Compound & Space group & System & Functional & Lattice thermal conductivity without isotope scattering [W m⁻¹ K⁻¹] \\
\hline
SrAl2Sb2O7 & R32 & T = 300 K & ML-DFT-r2SCAN & 4 \\
LaNb3O9 & Cmcm & T = 300 K & ML-DFT-r2SCAN & 2.5 \\